Estimates, from a fitted model

compound | ML-estimated linear expansion coefficient [10⁻⁶/K]
Ti2RuC is 8.0
HoBe2SbAs4 is 10
Li2Ni2TeO6 is 16
Cs2TlAu3 (Pmma) is 30
KHf2BiO6 is 6.7
Rb3IrF7 is 26
Hf0.96Zr0.04Si2 is 10
Ba2Pd3O2 is 14
CaHf3.73Fe0.27Cu3O12 is 7.6
Se6Cl2O11 is 27
AlInHg5 is 28
CeReO4 is 8.0
SrGa2SO3 is 9
GdBiO3 (Pnma, No. 62) is 11
Mn3Al2(ZnO4)3 is 7.4
MnCu1.9Fe0.1O4 is 9